Machine-learning estimates, not calculations

[ML-predicted HSE06] beta-Si3N4, P-on-N substitution paired with Be at a site normally held by Si at nearest-neighbour distance: pair binding energy at total charge -1 = 1.81 eV
[ML-estimated HSE] wurtzite OZn, complex formed by an iron interstitial defect and a vanadium interstitial defect: pairing energy (Fe_{i}^{+} + vanadium_{i}^{2+} → (Fe_{i}–vanadium_{i})^{3+}, positive means attraction) = -0.52 eV
[ML-HSE06] ZrSiO4 (I41/amd), interstitial Te diffusion, zircon-type, charge +2: energy barrier for diffusion (excluding formation) = 0.8 eV
[ML-predicted HSE06] monoclinic ZrO2 (P21/c), K_Zr-N_i complex (remark: shallow levels aren't counted): position of the -2/-4 level above the VBM = 3.33 eV
[ML-predicted HSE06] tetragonal SrTiO3 (I4/mcm), As on the Sr sublattice paired with the Ge_Sr substitutional defect at nearest-neighbour distance: pair binding energy (As_Sr(+1) + Ge_Sr(+2) → As_Sr–Ge_Sr(+3)) = 0.53 eV
[ML-estimated HSE06] cubic GaAs, As on the Ga site next to W on the Ga site: pair binding energy at total charge +2 = 0.03 eV
[surrogate HSE06] wurtzite AlN, As at a site normally held by N next to a single Be atom replacing Al: fixed-charge binding energy for As_N(+3) + Be_Al(0) → As_N–Be_Al(+3) = 2.83 eV
[surrogate HSE06] InGaZnO4 (P2/m), B occupying one Zn site and one Lu atom in place of a host Zn atom on neighbouring sites, an ordered alloy: binding energy at E_F = mid-gap = -0.05 eV
[ML-estimated HSE06] alpha-GaN, Hf on the Ga sublattice directly beside interstitial Fe: binding energy (positive if they attract) (Hf_Ga(+1) + Fe_i(+1) → Hf_Ga–Fe_i(+2)) = -0.37 eV
[estimated HSE06] bixbyite In2O3, one Li atom in an interstitial position paired with the Li interstitial at nearest-neighbour distance: binding energy (positive if they attract) (between neutral defects) = -0.2 eV
[surrogate HSE06] cubic Y2O3 (Ia-3), Mg_Y-O_i pair: reaction energy gain for Mg_Y(0) + O_i(0) → Mg_Y–O_i(0) = 0.89 eV
[ML-r2SCAN] HfSiO4, As(i)(+5), zircon-type: migration barrier = 1.52 eV
[estimated HSE06] HfZrO4 (Pc), substitutional As on the Hf sublattice next to an extra, interstitial F atom, an ordered alloy (remark: shallow levels aren't counted): +2/+1 level relative to the VBM = 0.59 eV
[ML-predicted HSE06] diamond, K_i interstitial beside a P atom occupying a C site: binding energy (positive if they attract) (Fermi level at the valence band's top) = -1.4 eV
[surrogate HSE06] α-quartz GeO2, Ga_O-Mg_Ge pair (remark: shallow levels aren't counted): transition level above valence band (-1/-2) = 5.27 eV
[ML-HSE06] CdTe (F-43m), Ta migration by the interstitial mechanism, zinc-blende, charge +2: migration barrier = 1.28 eV
[ML-predicted HSE06] monoclinic HfO2, Hf-on-O substitution as a nearest neighbour of La substituting for Hf: pair binding energy at total charge +3 = 1.72 eV
[ML-HSE06] zinc-blende InP, aluminum at an indium site next to fluorine on the phosphorus site: energy gain upon Al_In(0) + F_P(0) → Al_In–F_P(0) = 0.36 eV
[estimated HSE06] diamond cubic Si (Fd-3m), Ni_i-O_i pair: Fermi-level-dependent binding energy at mid-gap = 0.36 eV
[ML-estimated HSE06] 2H-WS2, C on the W sublattice immediately neighbouring Na on the W sublattice: binding energy (positive if they attract) (Fermi level at the valence band's top) = 1.74 eV
[ML-predicted HSE06] zinc-blende GaP (F-43m), Li substituting for Ga paired with Cd occupying one Ga site at nearest-neighbour distance (remark: shallow levels aren't counted): E(-1/-2) − E_VBM = 0.55 eV
[ML-predicted HSE06] 4H-SiC, Re atom occupying a Si site paired with Sc in place of one Si atom: binding energy of the neutral pair = 2.07 eV
[ML-predicted HSE06] alpha-Al2O3 (R-3c), Mo_Al-Y_Al complex: binding energy (positive if they attract) (between neutral defects) = 0.19 eV
[surrogate HSE06] alpha-quartz SiO2 (P3221), nearest-neighbor pair of a Na interstitial and an As atom occupying a Si site (remark: shallow levels aren't counted): +2/+1 level, VBM-referenced = 2.86 eV
[ML-HSE06] cubic CaF2, complex of a Si atom occupying a Ca site and Sr in place of one Ca atom (remark: shallow levels aren't counted): location of ε(+2/0) above the valence band edge = 6.51 eV
[estimated HSE06] rutile SnO2, nearest-neighbour pair of the O vacancy and the B-on-Sn substitution: Fermi-level-dependent binding energy at mid-gap = 2.2 eV
[ML-estimated HSE06] germanium, H interstitial paired with interstitial K: binding energy (positive if they attract) (H_i(+1) + K_i(+1) → H_i–K_i(+2)) = -0.01 eV
[surrogate HSE06] CuAu-I ordered InGaAs2, Al_In-V_As pair, an ordered alloy: pair binding energy at total charge +1 = -0.13 eV
[estimated HSE06] cubic ZnS, P occupying one S site as a nearest neighbour of the F_S substitutional defect: binding energy associated with F_S(-1) + P_S(-1) → F_S–P_S(-2) = -0.01 eV
[surrogate HSE06] zinc-blende ZnTe, C substituting for Te and La at a site normally held by Zn side by side (remark: shallow levels aren't counted): +1/-1 thermodynamic level (from VBM) = 0.11 eV
[ML-predicted HSE06] zinc-blende ZnSe, vacancy of Se next to interstitial F: binding energy of the pair in charge state -1 = 0.82 eV
[surrogate HSE06] sinoite (Si2N2O), Sn on Si's site next to a vacancy of N: charge-neutral pair binding energy = 2.02 eV